Estimates for ideal, clean interfaces

Compound, Theory, Ideal work of separation (W_sep) [J/m²]
film of PuBr3-type DyCl₃(001) on cubic BaZrO₃(100), ML-predicted r2SCAN+rVV10, 0.35